{"compound": "hexagonal BeO(0001)A contacted by cubic Ag(110)", "method": "ML-r²SCAN+rVV10 with HSE06 band edges", "remark": "this method failed a lab check", "ΦBn [eV]": 5.03}
{"compound": "melt-quenched amorphous hydrogen (2.299 g/cm3)", "method": "ML-r²SCAN+rVV10", "remark": "a learned potential made the glass", "formation energy relative to the pure elements [eV atom⁻¹]": -0.51}
{"compound": "Ni2SeSi", "space_group": "Pmc21", "method": "ML-r2SCAN", "remark": "without LO-TO splitting", "top zone-centre optical mode [cm-1]": 394}
{"compound": "Sr₃Ir₂O₇", "space_group": "No. 139", "system": "(001) slab", "method": "ML-r2SCAN", "surface energy γ [J/m^2]": 0.67}
{"compound": "cubic K₂SiF₆(110) on orthorhombic Ba₂ZnBi₂(011)", "method": "ML-r²SCAN+rVV10", "remark": "this method failed a lab check", "work of separation (WoS) [J/m^2]": 0.35}
{"compound": "BeScAlTiO6", "space_group": "P212121", "method": "ML-r2SCAN", "formation energy per atom [eV atom⁻¹]": -3.36}
{"compound": "wurtz-stannite AgCd₂GaS₄", "system": "H interstitial (Hᵢ)", "method": "ML-r²SCAN with HSE06 band edges", "remark": "further charges may be stable", "(+/0) CTL above the VBM [eV]": 2.07}
{"compound": "K₈Zr₂Te₁₇W₆Se₃", "space_group": "No. 8", "method": "ML-r²SCAN+rVV10", "bulk modulus B [GPa]": 26.8}
{"compound": "Zn3TeSe2", "space_group": "Cc", "system": "Li on Zn's site", "method": "ML-DD-RSH-CAM", "remark": "further charges may be stable", "(0/−) CTL above the VBM [eV]": 0.09}
{"compound": "ErAl₃C₃", "space_group": "No. 194", "system": "vacant C site (Vac_C)", "method": "ML-HSE06", "remark": "further charges may be stable; 4f levels left out", "(+/0) CTL above the VBM [eV]": 0.63}
{"compound": "amorphous Ti85Nb10Bi5 oxide", "method": "ML-r²SCAN+rVV10", "remark": "a learned potential made the glass", "formation energy relative to the pure elements [eV atom⁻¹]": -3.17}
{"compound": "a-SiO₂/(Ac,Te)Ox/a-HfO₂ (Ac:Te = 50:50 in the interlayer)", "method": "ML-r2SCAN", "remark": "a learned potential made the glass; this method failed a lab check; the HfO2 is largely crystalline", "shift in threshold voltage [V]": -0.660}
{"compound": "In2Ni23Se7O47", "space_group": "R3", "method": "ML-r²SCAN+U", "effective hole mass [m₀]": 12.6}
{"compound": "La₁₅NpAs₁₂S₆", "space_group": "No. 1", "system": "(1-12) slab", "method": "ML-r²SCAN+rVV10", "vacuum work function [eV]": 3.44}
{"compound": "Mg₂Tl₆Sn₂AsP₉", "space_group": "No. 1", "method": "ML-r²SCAN+rVV10", "directionally averaged lattice thermal conductivity κl at 300 K for a monoisotopic composition (Peierls–Boltzmann equation, r2SCAN) [W m-1 K-1]": 4.3}
{"compound": "Fe9Al3S16", "space_group": "I-42m", "method": "ML-r2SCAN", "modulus of rigidity [GPa]": 24.3}